Predictions of a model fitted to DFT for real and hypothetical materials (not calculations):

## Co7NiSi16 in No. 225, V_Co[0] center, Co-rich
ML-r2SCAN meta-GGA results
E_form: 1.94 eV

## Ti9Ir3Se8O16 in No. 26, V_Se[0] center, Se-rich
ML-r²SCAN+rVV10 results
E_form: 0.72 eV

## TaCo2 in No. 227, V_Co[0] center, Co-rich
ML-r2SCAN meta-GGA results
E_form: 2.32 eV

## CuTe2 in R3m, neutral Te vacancy, Te-rich
ML-r²SCAN+rVV10 results
E_form: 0.62 eV

## La2Pd7RuAu10 in No. 40, V_Ru[0] center, Ru-rich
ML-r2SCAN meta-GGA results
E_form: 0.04 eV

## Zn26AlS27 in No. 216, V_Zn[0] center, Zn-rich
ML-r²SCAN+rVV10 results
E_form: 0.41 eV

## CaMgZnF6 in P-31c, neutral Mg vacancy, Mg-rich
ML-r2SCAN meta-GGA results
E_form: 13.04 eV

## Ge3TeSe2 in P-3m1, neutral Te vacancy, Te-rich
ML-r²SCAN+rVV10 results
E_form: 1.71 eV

## AlGaAs in P3m1, neutral Ga vacancy, Ga-rich
ML-r2SCAN meta-GGA results
E_form: 0.69 eV

## Ba2SrMn6Al6B3 in No. 123, V_Sr[0] center, Sr-rich
ML-r2SCAN meta-GGA results
E_form: 2.87 eV

## ordered Mg0.75Zn0.25Te in No. 215, V_Mg[0] center, Mg-rich
ML-r²SCAN+rVV10 results
E_form: 4.30 eV

## MgAuZnGa in No. 160, V_Ga[0] center, Ga-rich
ML-r2SCAN meta-GGA results
E_form: 0.51 eV

## Ba4Hf3PtO12 in No. 107, V_Ba[0] center, Ba-rich
ML-r2SCAN meta-GGA results
E_form: 8.31 eV

## YMoO3 in No. 62, V_Mo[0] center, Mo-rich
ML-r²SCAN+rVV10 results
E_form: 2.14 eV

## Li3UV2S6 in No. 12, v_S[0] center, S-rich
ML-r2SCAN meta-GGA results
E_form: 3.70 eV

## tetragonal garnet CaGeO3, V_O[0] center, O-rich
ML-r2SCAN meta-GGA results
E_form: 4.09 eV

## AgSO4 in No. 2, V_O[0] center, O-rich
ML-r2SCAN meta-GGA results
E_form: 1.46 eV

## Li2PdO2 in No. 71, V_O[0] center, O-rich
ML-r2SCAN meta-GGA results
E_form: 3.32 eV

## α-Nb2C in No. 62, V_Nb[0] center, Nb-rich
ML-r2SCAN meta-GGA results
E_form: 5.00 eV

## Sr2Lu3Mn4BiO15 in No. 148, V_O[0] center, O-rich
ML-r²SCAN+U results
E_form: 3.13 eV

## Ce3MoN6 in No. 45, V_N[0] center, N-rich
ML-r2SCAN meta-GGA results
E_form: 1.11 eV

## ScBN2 in No. 166, V_B[0] center, B-rich
ML-r2SCAN meta-GGA results
E_form: 5.83 eV

## Al2SbAs in Pmn21, neutral As vacancy, As-rich
ML-r²SCAN+rVV10 results
E_form: 4.22 eV

## TaAlO4 in No. 141, V_O[0] center, O-rich
ML-r2SCAN meta-GGA results
E_form: 6.47 eV